# A fitted model's guesses

[ML-r2SCAN meta-GGA] Y3W on a-HfSiO4 (remark: a learned potential made the glass; this method failed a lab check): effective work function = 3.70 eV
[ML-r2SCAN meta-GGA] Ta4VTe4 (No. 12): shear modulus = 32.6 GPa